Estimated by a model fitted to DFT

{"formula": "film of cubic YMg (110) on cubic CdTe (110)", "xc": "ML-r²SCAN+rVV10", "remark": "this method failed a lab check: work of separation", "work of separation [J/m²]": 1.5}
{"formula": "Fm-3m Co2MnAl(100) on I-42d AgGaS2(101)", "xc": "ML-r²SCAN+rVV10", "remark": "this method failed a lab check: work of separation", "work of separation [J/m²]": 2.1}
{"formula": "C2/m ZnV2O6(001) on Fm-3m GeTe(100)", "xc": "ML-r²SCAN+rVV10", "work of separation [J/m²]": 0.3}
{"formula": "film of cubic Mo3Ge (100) on cubic TaC (100)", "xc": "ML-r²SCAN+rVV10", "work of separation [J/m²]": 3}
{"formula": "Ni (111)/rock salt-structured ZrC (001)", "xc": "ML-r²SCAN+rVV10", "remark": "this method has passed no lab check, and failed one on pairs that react", "work of separation [J/m²]": 3.1}
{"formula": "film of cubic LaH2 (111) on tetragonal SrZnF4 (112)", "xc": "ML-r²SCAN+rVV10", "remark": "this method failed a lab check: work of separation", "work of separation [J/m²]": 1.3}
{"formula": "Pm-3m SrHg(110) on Cmce CoGe2(111)", "xc": "ML-r²SCAN+rVV10", "work of separation [J/m²]": 1.8}
{"formula": "film of 6H SiC (10-10) on cubic LiI (100)", "xc": "ML-r²SCAN+rVV10", "work of separation [J/m²]": 0.7}
{"formula": "film of rhombohedral Ti5Al2C3 (0001) on orthorhombic MgGeN2 (010)", "xc": "ML-r²SCAN+rVV10", "remark": "this method failed a lab check: work of separation", "work of separation [J/m²]": 3.1}
{"formula": "film of hexagonal Zr (0001) on cubic Ag (111)", "xc": "ML-r²SCAN+rVV10", "work of separation [J/m²]": 2.8}
{"formula": "film of tetragonal YB4 (110) on orthorhombic BaTiO3 (100)", "xc": "ML-r²SCAN+rVV10", "remark": "this method failed a lab check: work of separation", "work of separation [J/m²]": 2.7}
{"formula": "Fd-3m ZrW2(110) on F-43m GaN(110)", "xc": "ML-r²SCAN+rVV10", "remark": "this method failed a lab check: work of separation", "work of separation [J/m²]": 3.8}
{"formula": "Pd (001)/rock salt-structured ZrC (110)", "xc": "ML-r²SCAN+rVV10", "remark": "this method has passed no lab check, and failed one on pairs that react", "work of separation [J/m²]": 4.3}
{"formula": "film of tetragonal TaRu (101) on hexagonal Er (10-10)", "xc": "ML-r²SCAN+rVV10", "work of separation [J/m²]": 3.4}
{"formula": "Ama2 Sr2SnS4(010) on Amm2 KNbO3(010)", "xc": "ML-r²SCAN+rVV10", "work of separation [J/m²]": 1}
{"formula": "film of cubic K (111) on trigonal SnSe2 (0001)", "xc": "ML-r²SCAN+rVV10", "remark": "this method failed a lab check: work of separation", "work of separation [J/m²]": 1.1}
{"formula": "Ba (110)/Ti-terminated 211 MAX-structured Ti2AlN (0001)", "xc": "ML-r²SCAN+rVV10", "remark": "this method has passed no lab check, and failed one on pairs that react", "work of separation [J/m²]": 2}
{"formula": "film of cubic TiTc (110) on hexagonal Zr3Al3C5 (0001)", "xc": "ML-r²SCAN+rVV10", "work of separation [J/m²]": 3.1}
{"formula": "P-3m1 TiSe2(0001) on C2/m As2Te3(001)", "xc": "ML-r²SCAN+rVV10", "remark": "this method failed a lab check: work of separation", "work of separation [J/m²]": 0.3}
{"formula": "film of cubic Al (100) on monoclinic HfZrO4 (001) [ferroelectric hafnia (100)]", "xc": "ML-r²SCAN+rVV10", "remark": "this method failed a lab check: work of separation", "work of separation [J/m²]": 1.2}
{"formula": "film of hexagonal Pt2Si3 (0001) on orthorhombic Ti9Se2 (100)", "xc": "ML-r²SCAN+rVV10", "work of separation [J/m²]": 3.8}
{"formula": "film of monoclinic TaON (100) on orthorhombic CaTiO3 (100)", "xc": "ML-r²SCAN+rVV10", "work of separation [J/m²]": 1.4}
{"formula": "film of tetragonal CuAlSe2 (110) on cubic MgSc2S4 (110)", "xc": "ML-r²SCAN+rVV10", "work of separation [J/m²]": 0.7}
{"formula": "film of orthorhombic Fe3Al2Si4 (021) on cubic Pd (111)", "xc": "ML-r²SCAN+rVV10", "work of separation [J/m²]": 4.5}